intermetallic Pd<sub>8</sub>Cu<sub>2</sub>In [C2/m]
functional: ML-r2SCAN
CIE L*: 84